{"compound": "non-crystalline SiPAlOx (Si:P:Al = 59:28:13)", "method": "ML-r2SCAN with HSE06's shift", "remark": "a learned potential made the glass; this method failed a lab check", "estimated optical band gap (Tauc) [eV]": 7.57}
{"compound": "amorphous Bi57Si30Pd13 oxide", "method": "ML-r2SCAN with HSE06's shift", "remark": "a learned potential made the glass; this method failed a lab check", "estimated optical band gap (Tauc) [eV]": 3.55}
{"compound": "amorphous Si65Al23Ca12 oxynitride with 20% N", "method": "ML-r2SCAN with HSE06's shift", "remark": "a learned potential made the glass; this method failed a lab check", "estimated optical band gap (Tauc) [eV]": 5.80}
{"compound": "amorphous Si20Ge21Te59", "method": "ML-r2SCAN with HSE06's shift", "remark": "a learned potential made the glass; this method failed a lab check", "estimated optical band gap (Tauc) [eV]": 0.78}
{"compound": "amorphous Hf52Mg30Y11Zr7 oxide", "method": "ML-r2SCAN with HSE06's shift", "remark": "a learned potential made the glass; this method failed a lab check", "estimated optical band gap (Tauc) [eV]": 5.52}
{"compound": "non-crystalline WYOx (W:Y = 73:27)", "method": "ML-r2SCAN with HSE06's shift", "remark": "a learned potential made the glass; this method failed a lab check", "estimated optical band gap (Tauc) [eV]": 4.28}
{"compound": "non-crystalline boron indium oxide (B0.86In0.14O1.5)", "method": "ML-r2SCAN with HSE06's shift", "remark": "a learned potential made the glass; this method failed a lab check", "estimated optical band gap (Tauc) [eV]": 5.54}
{"compound": "non-crystalline Bi-Zr-Mg-O-N (cation ratio Bi:Zr:Mg = 56:25:19, N/(N+O) = 0.2)", "method": "ML-r2SCAN with HSE06's shift", "remark": "a learned potential made the glass; this method failed a lab check", "estimated optical band gap (Tauc) [eV]": 2.82}